Task: estimate the ML-PBEsol result for the (001) surface of Ti4GaSb [P4/mcc].
Answer: work function φ 4.21 eV